# Output of a DFT surrogate for real and hypothetical materials (not first-principles results)

We ran ML-r2SCAN+U on CrPtF6 in P-1 and found that its maximum phonon wavenumber is 655 1/cm.

We ran ML-r²SCAN on V6WCo in Cmc21 and found that its maximum phonon wavenumber is 346 1/cm.

When RhI in C2/m is calculated with ML-r2SCAN+rVV10, the maximum phonon wavenumber is 215 1/cm.

We ran ML-r²SCAN on Cs6Ba5Si2O6F12 in P1 and found that its maximum phonon wavenumber is 890 1/cm.

We ran ML-r²SCAN on Sr5Sb4O15 in P-3c1 and found that its maximum phonon wavenumber is 818 1/cm.

When Sr2ZnSbN in P21/m is calculated with ML-r2SCAN+rVV10, the maximum phonon wavenumber is 657 1/cm.

When SrY2Ge4O12 in Cmme is calculated with ML-r²SCAN, the maximum phonon wavenumber is 919 1/cm.

We ran ML-r2SCAN+U on spinel nickel germanate and found that its maximum phonon wavenumber is 773 1/cm.